Learned estimates of DFT results

With ML-r²SCAN, we obtain for Si2SnGeO3 in I213 a G-modulus of 17.7 GPa.
With ML-r²SCAN, we obtain for Ag₂MgGeS₄ in Pc, #7 a G-modulus of 15.7 GPa.